ML-r2SCAN+rVV10 with HSE06 band edges gives P42/nmc ZrO2(101) on P4/nmm SnO(001) a ΔEv (ZrO2 relative to SnO) of -3.6 eV.